{"formula": "GaVO2 (gallium vanadium oxide)", "sg": "R-3m", "xc": "ML-r²SCAN", "estimated band gap [eV]": 0.00}
{"formula": "Tl2CaO4", "sg": "Cmcm", "xc": "ML-r²SCAN", "estimated band gap [eV]": 0.51}
{"formula": "Hf2MoO7 (hafnium molybdenum oxide)", "sg": "Cm", "xc": "ML-r²SCAN", "estimated band gap [eV]": 2.49}
{"formula": "LaPdPtIn2", "sg": "P4/nmm", "xc": "ML-r²SCAN", "estimated band gap [eV]": 0.00}
{"formula": "Y-Ni-Bi compound Y4Ni3Bi8", "sg": "P3m1", "xc": "ML-r2SCAN+rVV10", "estimated band gap [eV]": 0.00}
{"formula": "Pr2Al2CuRu2O10", "sg": "P2/c", "xc": "ML-TASK", "remark": "4f levels left out", "estimated band gap [eV]": 0.08}
{"formula": "BaInAs (barium indium arsenide)", "sg": "P4/nmm", "xc": "ML-r2SCAN+rVV10", "estimated band gap [eV]": 0.00}
{"formula": "YCo4Ga8", "sg": "I-43m", "xc": "ML-r²SCAN", "estimated band gap [eV]": 0.00}
{"formula": "Ta-Re-Au compound Ta2ReAu", "sg": "P4/nmm", "xc": "ML-r²SCAN", "estimated band gap [eV]": 0.00}
{"formula": "Zn2Co11O13 (zinc cobalt oxide)", "sg": "Immm", "xc": "ML-r2SCAN+U", "estimated band gap [eV]": 2.14}
{"formula": "TiSi16C17", "sg": "I-43m", "xc": "ML-r²SCAN", "estimated band gap [eV]": 1.88}
{"formula": "YAlTe3", "sg": "Cmcm", "xc": "ML-r2SCAN+rVV10", "estimated band gap [eV]": 0.65}
{"formula": "Fr2RbAtF6", "sg": "P-3m1", "xc": "ML-r2SCAN+rVV10", "estimated band gap [eV]": 2.96}
{"formula": "Sc2Mg14Sb3", "sg": "R-3m", "xc": "ML-r²SCAN", "estimated band gap [eV]": 0.00}
{"formula": "Zn10Si15Ag5Ir4Rh2", "sg": "C2/m", "xc": "ML-r²SCAN", "estimated band gap [eV]": 0.00}
{"formula": "K2ThSe3O12", "sg": "Pnma", "xc": "ML-r²SCAN", "estimated band gap [eV]": 4.62}